| Formula | Space group | System | Method | Result |
|---|---|---|---|---|
| Cs₃K₂AuAs₂ | R3̄m | temperature: 300 | ML-r2SCAN+rVV10 | mean lattice thermal conductivity with one isotope of each element at 300 K by the Boltzmann equation in r2SCAN 0.5 W/(m K) |
| Ba₂CaH₆ | Fm3̄m | 300 K | ML-r2SCAN meta-GGA | isotopically pure lattice thermal conductivity 7 W/(m K) |